Approximate values from a learned model for materials that may not exist (not calculations):

scheelite CaWO4(001)/tetragonal ZnGa2Se4(100) heterojunction
functional: ML-r²SCAN+rVV10 with HSE06 band edges
conduction band lineup (film measured from the substrate): 1.18 eV

P-3m1 AgScSe2(10-14) on P-3m1 Sm2O2Se(01-11)
functional: ML-r²SCAN+rVV10 with HSE06 band edges
remark: 4f levels left out
conduction band lineup (film measured from the substrate): -0.85 eV

zinc-blende ZnTe(110)/cubic PbTe(110) heterojunction
functional: ML-r²SCAN+rVV10 with HSE06 band edges
conduction band lineup (film measured from the substrate): 1.58 eV

rock-salt KI(100)/cubic KBr(100) heterojunction
functional: ML-r²SCAN+rVV10 with HSE06 band edges
conduction band lineup (film measured from the substrate): -0.05 eV

ferroelectric orthorhombic ZrO2(100)/rock-salt KI(100) heterojunction
functional: ML-r²SCAN+rVV10 with HSE06 band edges
conduction band lineup (film measured from the substrate): -0.77 eV

cubic RbF(100)/β-Ba2TiO4(001) heterojunction
functional: ML-r²SCAN+rVV10 with HSE06 band edges
conduction band lineup (film measured from the substrate): -0.47 eV

cubic CoCr2O4(100)/tetragonal BaTiO3(100) heterojunction
functional: ML-r²SCAN+rVV10 with HSE06 band edges
conduction band lineup (film measured from the substrate): 0.84 eV

I-42d CdSiAs2(101) on P3121 BaZnO2(10-10)
functional: ML-r²SCAN+rVV10 with HSE06 band edges
conduction band lineup (film measured from the substrate): -0.82 eV

I-4 Cu2ZnSnS4(100) on Amm2 BaTiO3(100)
functional: ML-r²SCAN+rVV10 with HSE06 band edges
conduction band lineup (film measured from the substrate): -1.13 eV

rhombohedral ZrCl2(0001)/tetragonal Ga2AsP(100) [zincblende (110)] heterojunction
functional: ML-r²SCAN+rVV10 with HSE06 band edges
conduction band lineup (film measured from the substrate): 0.37 eV

scheelite CaWO4(001)/orthorhombic Sr2Ta2O7(010) heterojunction
functional: ML-r²SCAN+rVV10 with HSE06 band edges
conduction band lineup (film measured from the substrate): 0.65 eV

Fm-3m CaS(100) on I-42m Zr3GeO8(001)
functional: ML-r²SCAN+rVV10 with HSE06 band edges
conduction band lineup (film measured from the substrate): 0.16 eV

rhombohedral Ga2O3(01-12)/rhombohedral ZnSnF6(01-12) heterojunction
functional: ML-r²SCAN+rVV10 with HSE06 band edges
conduction band lineup (film measured from the substrate): -0.16 eV

orthorhombic PbO(100)/monoclinic HfZrO4(001) [ferroelectric hafnia (100)] heterojunction, lattice match 2
functional: ML-r²SCAN+rVV10 with HSE06 band edges
conduction band lineup (film measured from the substrate): -0.20 eV

orthorhombic AlTaO4(010)/orthorhombic KNbO3(100) heterojunction
functional: ML-r²SCAN+rVV10 with HSE06 band edges
conduction band lineup (film measured from the substrate): 2.14 eV

Fm-3m NaF(100) on Pnma InSbS3(001)
functional: ML-r²SCAN+rVV10 with HSE06 band edges
conduction band lineup (film measured from the substrate): 4.49 eV